These calculated values have been blurred a little, so none is exact

Compound, Symmetry, System, Functional, Result
HfZrO4, Pc, "Al on Zr's site next to Ti on Hf's site, an ordered alloy", approximate HSE06, binding energy (positive if they attract) (between neutral defects) 0.46 eV
HfO2, Pca21, N on the O site paired with Si substituting for Hf, approximate HSE06, complex binding energy with E_F at mid-gap 0.54 eV
4H-SiC, -, P substituting for Si next to P replacing a Si atom, approximate HSE06, defect-pair binding energy for P_Si(+1) + P_Si(+1) + e⁻ → P_Si–P_Si(+1) 0.15 eV
β-Ga2O3, -, interstitial O next to interstitial O, approximate HSE06, binding energy (positive if they attract) (Fermi level at the host's own trapped hole's level) 0.07 eV